Predictions of a model fitted to DFT for known or invented materials (not calculations):

At the ML-r2SCAN level, Sr3Ir3Pd4O15 (I41md, No. 109) shows an average sound velocity of 2.98 km/s. According to ML-r2SCAN+U, YbTi3Cu4Ge6O26 (R-3m) has an average sound velocity of 4.69 km/s. At the ML-r2SCAN+rVV10 level, CuSiS3 (P-31m, No. 162) shows an average sound velocity of 2.55 km/s. According to ML-r2SCAN, LaPtP (P63/mmc, No. 194) has an average sound velocity of 2.61 km/s.